In place of calculations or measurements, all entries below give a machine-learned model's estimate of what the named method would yield. Some random noise has been added.

In the case of a film of AgMg(110) on Mg-ended aluminium diboride-type MgB2(0001) with H at a dose of 3.3e14 cm^-2 at the interface (remark: this method has passed no lab check, and failed one on pairs that react), the relaxed work of separation (cost per unit area of detaching the film, with the impurity on the more favourable face) from surrogate r2SCAN+rVV10 is 1.9 J/m2.
Within the surrogate r2SCAN approximation, the dopant segregation energy (best interface site relative to the semiconductor interior, negative if the interface is preferred) for one Zn atom in an interstitial position at the buried interface of PtGa2-covered Si(111) (remark: an idealized interface) takes the value -1.3 eV.
Surrogate HSE06 | a single Ge atom replacing Ti and La occupying one Ti site in adjacent positions in the TiO2 (P42/mnm) lattice | neutral complex binding energy | 0.4 eV
Using surrogate r2SCAN, we find that the best-site segregation energy (interface minus semiconductor interior) for the amorphous Al2Hf2O7/Si(001) heterointerface hosting an interstitial H atom (remark: an idealized interface; a learned potential made the glass) is -0.4 eV.
The surrogate r2SCAN value of the work of separation (relaxed, with the impurity staying on whichever surface gives the lower energy) for the interface between Sr(001) and rock salt-type TiC(001) containing O at 1.33 monolayer coverage (remark: not checked against measurements) is 0.1 J/m².
For the work of adhesion (energy per area to part the interface into relaxed surfaces, leaving the impurity where the energy is lower) for an overlayer of Cu(111) on corundum-type Al2O3(11-20) with Cl at 1/4 monolayer coverage at the buried interface (remark: not checked against measurements), the surrogate r2SCAN value is about 0.09 J/m2.
